Estimated by a model fitted to DFT

We ran ML-predicted HSE06 on Al replacing a Hf atom paired with P at a Hf site in monoclinic HfO2 and found that its neutral-state association energy is 4.16 eV.